Estimated by a model fitted to DFT

2H-MoS2, Ca_Mo-V_S pair by ML-estimated HSE06 => fixed-charge binding energy (q = -2) 0.68 eV
α-Al2O3, substitutional Hf on the Al site paired with Li at an interstitial site at nearest-neighbour distance by ML-predicted HSE06 => defect-pair binding energy for Hf_Al(0) + Li_i(-1) → Hf_Al–Li_i(-1) 2.26 eV
polar orthorhombic HfO2, Be on Hf's site next to a vacancy of O by ML-predicted HSE06 => binding energy (positive if they attract) (Be_Hf(-2) + v_O(0) → Be_Hf–v_O(-2)) 0.32 eV
InGaZnO4 (space group P2/m), Sn at a Ga site beside a Lu atom occupying a Zn site, an ordered alloy by surrogate HSE06 => complex binding energy for total charge +2 -0.3 eV
wurtzite ZnO, S-on-O substitution paired with one C atom in an interstitial position at nearest-neighbour distance by ML-predicted HSE06 => binding energy evaluated at the conduction band's bottom 0.01 eV
Si2N2O (space group Cmc21), substitutional Ga on the Si sublattice paired with Sc at a Si site by surrogate HSE06 => binding energy (positive if they attract) (Ga_Si(0) + Sc_Si(+1) → Ga_Si–Sc_Si(+1)) 0.58 eV
hexagonal La2O3 (space group P-3m1), Be-on-La substitution with the La monovacancy as its nearest neighbour by estimated HSE06 => neutral complex dissociation energy 1.01 eV
monoclinic ZrO2, Hf occupying one Zr site paired with the Cu_i defect at nearest-neighbour distance by ML-predicted HSE06 => binding energy for E_F pinned at the host's own trapped hole's level 0.03 eV
zinc-blende InP (space group F-43m), Re_In-S_P complex by ML-estimated HSE06 => binding energy of the complex formed via Re_In(0) + S_P(+1) → Re_In–S_P(+1) 0.27 eV
tetragonal SrTiO3 (space group I4/mcm), Al on Ti's site next to Mg on Sr's site by estimated HSE06 => binding energy for E_F pinned at the host's own trapped hole's level 0.14 eV
bixbyite In2O3, Cd_In substitutional defect immediately neighbouring Nb on the In sublattice by ML-HSE06 => binding energy of the complex formed via Cd_In(-1) + Nb_In(+2) → Cd_In–Nb_In(+1) 1.01 eV
4H-silicon carbide (space group #186), complex formed by magnesium replacing silicon and an interstitial vanadium atom by surrogate HSE06 => binding energy for Mg$_{\mathrm{Si}}^{2-}$ + vanadium$_{\mathrm{i}}^{+}$ -> (Mg$_{\mathrm{Si}}$-vanadium$_{\mathrm{i}}$)$^{-}$ (energy released on pairing) 1.89 eV
bulk hexagonal BN, one Be atom in an interstitial position directly beside the O interstitial by estimated HSE06 => neutral binding energy 4.17 eV
wurtzite AlN (space group P63mc), nearest-neighbor pair of substitutional Lu on the Al sublattice and Cl substituting for N by ML-predicted HSE06 => binding energy for Cl_N(+1) + Lu_Al(0) → Cl_N–Lu_Al(+1) 0.44 eV
zinc-blende AlAs, Zr replacing an Al atom paired with interstitial Al by ML-predicted HSE06 => pair binding energy at total charge +2 0.28 eV
2H-WS2, complex of a scandium atom occupying a tungsten site and an extra, interstitial nitrogen atom by estimated HSE06 => equilibrium binding energy at the valence band's top 1.24 eV
wurtzite GaN, V_Ga vacancy beside indium at a gallium site by surrogate HSE06 => equilibrium binding energy at the conduction band's bottom 0.09 eV
α-quartz SiO2, Hf on Si's site next to I on O's site by estimated HSE06 => energy released by the reaction Hf_Si(-1) + I_O(0) + e⁻ → Hf_Si–I_O(-2) 1.61 eV
silicon, complex of an As_Si substitution and a manganese interstitial by ML-estimated HSE06 => binding energy (positive if they attract) (Fermi level at the valence band's top) -0.71 eV
cubic Y2O3, complex of a Be atom occupying an Y site and Mn at an Y site by estimated HSE06 => E_B (neutral) 1.29 eV
cubic BAs, Be on B's site next to In on B's site by ML-estimated HSE06 => binding energy for E_F pinned at the conduction band's bottom 0.01 eV
Hf0.5Zr0.5O2 in hafnia's polar orthorhombic form, with Hf and Zr in alternate (001) planes, interstitial Mn atom with Sc on the Zr sublattice as its nearest neighbour by ML-HSE06 => binding energy (positive if they attract) (Sc_Zr(-1) + Mn_i(-1) → Sc_Zr–Mn_i(-2)) 0.03 eV
zinc-blende ZnS, Na substituting for Zn paired with the Si_Zn substitutional defect at nearest-neighbour distance by estimated HSE06 => binding energy (positive if they attract) (Na_Zn(-1) + Si_Zn(+2) → Na_Zn–Si_Zn(+1)) 1.04 eV
β-Ga2O3, nearest-neighbor pair of Hf at a Ga site and substitutional Fe on the Ga sublattice by surrogate HSE06 => reaction energy gain for Fe_Ga(0) + Hf_Ga(+1) → Fe_Ga–Hf_Ga(+1) 0.06 eV